Estimated by a model fitted to DFT

ML-predicted r²SCAN+rVV10 run on I4/m Nb5Te4(100) on R-3m B(01-12) (remark: this method failed a lab check: work of separation) finished: work of interfacial separation = 1.99 J/m2
ML-predicted r²SCAN+rVV10 run on LaZn(100)/TiIr3(110) interface finished: work of interfacial separation = 4.45 J/m2
ML-predicted r²SCAN+rVV10 run on SrSn2As2(0001)/TiC(100) interface finished: work of interfacial separation = 0.74 J/m2
ML-predicted r²SCAN+rVV10 run on P4/nmm SnO(001) on Fm-3m MgO(100) finished: work of interfacial separation = 0.31 J/m2
ML-predicted r²SCAN+rVV10 run on BaMg2Bi2(10-11)/SrSi6N8(100) interface finished: work of interfacial separation = 1.02 J/m2
ML-predicted r²SCAN+rVV10 run on Co2MnSn(110)/TaN(10-10) (P-6m2) interface finished: work of interfacial separation = 2.44 J/m2
ML-predicted r²SCAN+rVV10 run on Sr2Nb2O7(010)/cubic ZnS(100) interface finished: work of interfacial separation = 0.73 J/m2
ML-predicted r²SCAN+rVV10 run on P63/mmc SrIn2P2(0001) on Fm-3m GeTe(111) finished: work of interfacial separation = 1.05 J/m2
ML-predicted r²SCAN+rVV10 run on hexagonal Co(0001)/SrTl(111) interface finished: work of interfacial separation = 2.19 J/m2
ML-predicted r²SCAN+rVV10 run on Hf3Te2(001)/Zr3Si(100) interface finished: work of interfacial separation = 1.44 J/m2
ML-predicted r²SCAN+rVV10 run on Mg(10-10)/AlB2-type YSi2(10-11) interface finished: work of interfacial separation = 1.46 J/m2
ML-predicted r²SCAN+rVV10 run on I4/mcm Hf2Si(101) on C2/m CuAl(10-1) finished: work of interfacial separation = 3.44 J/m2
ML-predicted r²SCAN+rVV10 run on TaGe2(0001)/Mg(0001) interface finished: work of interfacial separation = 1.98 J/m2
ML-predicted r²SCAN+rVV10 run on PrB6(111)/Sn(101) interface finished: work of interfacial separation = 1.01 J/m2
ML-predicted r²SCAN+rVV10 run on Pb(111)/LaOBr(001) (matlockite structure) interface (remark: this method failed a lab check: a work of adhesion's change between two substrates) finished: work of separation (WoS) = 0.29 J/m2
ML-predicted r²SCAN+rVV10 run on YAg(110)/TiC(100) interface finished: work of interfacial separation = 2.42 J/m2
ML-predicted r²SCAN+rVV10 run on Sr(001)/Sr2TiO4(001) (K2NiF4 structure) interface (remark: this method failed a lab check: a work of adhesion's change between two substrates) finished: work of separation (WoS) = 0.57 J/m2
ML-predicted r²SCAN+rVV10 run on MoN(10-10)/MgI2(01-11) interface (remark: this method failed a lab check: work of separation) finished: work of interfacial separation = 0.75 J/m2
ML-predicted r²SCAN+rVV10 run on CoAl(110)/Al-ended LiAlO2(101) (γ-LiAlO2 structure) interface (remark: this method failed a lab check: a work of adhesion's change between two substrates) finished: work of separation (WoS) = 1.59 J/m2
ML-predicted r²SCAN+rVV10 run on Lu(0001)/6H SiC(0001)A interface (remark: this method failed a lab check: work of separation) finished: work of interfacial separation = 4.71 J/m2
ML-predicted r²SCAN+rVV10 run on ZnIn2Se4(100)/CdGeAs2(100) interface finished: work of interfacial separation = 0.83 J/m2
ML-predicted r²SCAN+rVV10 run on PdSb2(100)/Ca2Si(100) interface (remark: this method failed a lab check: work of separation) finished: work of interfacial separation = 1.39 J/m2
ML-predicted r²SCAN+rVV10 run on NdHg(110)/TaON(100) interface (remark: this method failed a lab check: work of separation) finished: work of interfacial separation = 1.81 J/m2
ML-predicted r²SCAN+rVV10 run on Fe3Al2Si4(001)/Li3N(10-10) interface (remark: this method failed a lab check: work of separation) finished: work of interfacial separation = 1.66 J/m2
ML-predicted r²SCAN+rVV10 run on Nb5Si3(110)/TaN(11-20) (P-6m2) interface finished: work of interfacial separation = 3.69 J/m2
ML-predicted r²SCAN+rVV10 run on R-3m Bi(0001) on Fm-3m NiSi2(110) finished: work of interfacial separation = 0.65 J/m2
ML-predicted r²SCAN+rVV10 run on CaHI(001)/RuAs2(010) interface finished: work of interfacial separation = 0.21 J/m2
ML-predicted r²SCAN+rVV10 run on HfB12(110)/HfMo2(100) interface finished: work of interfacial separation = 5.59 J/m2
ML-predicted r²SCAN+rVV10 run on Fe(110)/Ta-ended TaN(0001) (ε-TaN structure) interface (remark: this method has passed no lab check, and failed one on pairs that react) finished: work of separation (WoS) = 5.6 J/m2
ML-predicted r²SCAN+rVV10 run on AlP(110)/Bi2O3(010) interface finished: work of interfacial separation = 0.8 J/m2
ML-predicted r²SCAN+rVV10 run on TiC(100)/CuInS2(110) interface (remark: this method failed a lab check: work of separation) finished: work of interfacial separation = 0.91 J/m2
ML-predicted r²SCAN+rVV10 run on R-3m CuRhO2(10-14) on Pnnm PtO2(010) finished: work of interfacial separation = 3.41 J/m2